Estimated by a model fitted to DFT

Within ML-predicted r²SCAN+rVV10, a cubic ScPt3(100)/half-Heusler YPtSb(110) junction (remark: this method failed a lab check: work of separation) is found to have a W_sep of 2.97 J m-2.

Within ML-predicted r²SCAN+rVV10, a rutile IrO2(100)/cubic KTaO3(110) junction (remark: this method failed a lab check: work of separation) is found to have a W_sep of 2.1 J m-2.